Estimated by a model fitted to DFT

Nb on Ge's site next to W on Ge's site in quartz-type GeO2 was studied in ML-estimated HSE06, where its complex binding energy, Nb_Ge(+1) + W_Ge(+2) → Nb_Ge–W_Ge(+3) equals -0.91 eV.